Estimates, from a fitted model

Columns: ML-estimated band gap [eV]; ML-estimated Debye temperature [K]; ML-estimated hardness [GPa]
Zn₀.₀₈Cd₀.₉₂Te 1.6 164 0.71
GaLiGe₃O₈ 5.3 468 8.0
Cs0.95Rb0.05Br 7.0 145 0.17
TmAg₃Te₃ 0.56 156 1.0
AgV₄O₈ 0.8 456 9
Cu₂SnSrSe₄ 1.6 218 2.0
CoAl₂Se₄ 2.1 252 3.4
TbKS₄ 2.4 281 2.4
NaO6TaW 3.6 390 6.1
CaPbN2 1.3 353 5.7
AgCu₀.₉₅Tl₀.₀₅HgSiS₄ 1.8 238 2.1
Ru₀.₉₆Ir₀.₀₄As₂ 0.8 459 10
H4Pb3C2.4Br4O4F1.6 3.7 171 1.1
V₂CaK₄S₈ (Ibam, no. 72) 1.8 230 1.6
CdTe₀.₁Se₀.₉ 1.6 179 0.9
Ga₂BaTeSe₃ 2.4 194 2.0
LiCu₃Ti₀.₉₇Rh₀.₀₃Se₄ 1.8 241 2.9
FeRb₂Ge₃Se₈ 1.8 171 1.6
LaGe₂SbTe₅ 0.44 179 1.3
LiAl₀.₉₈In₀.₀₂Te₂ 2.9 204 2.0
KGeVS₅ 1.3 229 2.0
CuCsAsSe₃ 1.3 155 1.1
Bi₂Sr₂O₂S₃ 1.8 217 2.1
Cu₂CeP₂S₇ 2.0 266 2.6
In1.42Ga0.58CuO3.5 2.2 394 7.2
Au₀.₀₈Na₀.₉₂BiS₂ 1.1 221 1.0
ZnLiKSe₂ 3.0 257 1.4
RhAgS₂ 1.1 227 2.4
CeBiP2O8 3.3 396 6.0
CuScSe₂ 1.3 254 2.6
AgGdO₂ 3.6 257 4.2
Bi2Te0.23Se2.77 0.36 177 1.2